Formula; Space group; Functional; Formation enthalpy with spin-orbit coupling [eV atom⁻¹]
Hf2TiH2; I4/mmm; ML-r2SCAN meta-GGA; -0.37